Formula	Symmetry	System	Theory	Result
(10-11) NbCu2 surface	No. 191	-	an ML model of the study of adsorption in HSE06+D4 (starting from r2SCAN's structures)	adsorption energy of H by HSE06+D4 -0.9 eV
AgGeSiAs3	Cm	(10-1) surface	ML-RPBE	adsorption energy of H by RPBE -0.3 eV
InLu2S4	R-3m	(0001) surface	ML-RPBE	adsorption energy of CO by RPBE 0.0 eV
(114) Hf3Ti3Al2In3W surface	No. 139	-	an ML model of the study of adsorption in HSE06+D4 (starting from r2SCAN's structures)	adsorption energy of F by HSE06+D4 -2.8 eV